Task: estimate the ML-r²SCAN+U result for CeNi2GaO6 (space group P-1) (remark: without LO-TO splitting).
Answer: ω_max(Γ) 672 cm-1

Q: What does an ML model of the study of a defect (r²SCAN+rVV10, against HSE06's band edges, with one trapped carrier's self-interaction removed) give for Se on I's site in In2ThI6 (space group P21/c) (remark: further charges may be stable)?
A: The E_form (mid-gap Fermi level, growth conditions favoring the defect) is 0.35 eV.

Q: What does ML-r²SCAN+rVV10 give for melt-quenched amorphous Ge-Si-Al-O (cation ratio Ge:Si:Al = 49:47:4) (remark: a learned potential made the glass)?
A: The Young's modulus is 55 GPa.

Q: What does ML-r²SCAN with hybrid band edges give for a-La₀.₆Ga₀.₄O₁.₅ in contact with 4H-SiC (remark: a learned potential made the glass; this method failed a lab check)?
A: The conduction band step from 4H-SiC to La₀.₆Ga₀.₄O₁.₅ is 0.11 eV.

Q: What does ML-r²SCANh give for a neutral O vacancy in YSO₄ (space group Ia-3, no. 206) (O-rich limit)?
A: The E_f is 3.16 eV.

Task: estimate the ML-r²SCAN result for Rb₃CuF₆ (space group C222₁, no. 20).
Answer: electron effective mass m* 21.4 m₀

Q: What does ML-r²SCAN+rVV10 give for WTaN₃ (space group P-6m2, no. 187)?
A: The rigidity modulus is 192 GPa.

Task: estimate the ML-r²SCAN+rVV10 result for the (20-1) surface of Fr2PbI6 (space group P21).
Answer: IP 5.94 eV

Task: estimate the ML-r²SCAN+rVV10 result for the (101) surface of Al2AsSe4 (space group P4/nnc).
Answer: surface formation energy 0.39 J/m^2

Task: estimate the ML-r²SCAN result for YPd₃ on a N-terminated diamond (001) substrate.
Answer: interface energy per unit area 3.05 J/m^2

Task: estimate the ML-r²SCAN result for Ba₃(PS₄)(PO₄) (space group P3m1, no. 156).
Answer: static relative permittivity 9.5

Q: What does ML-r²SCAN+U give for SrGe(TiO3)2 (space group P-31c)?
A: The bulk modulus K is 78 GPa.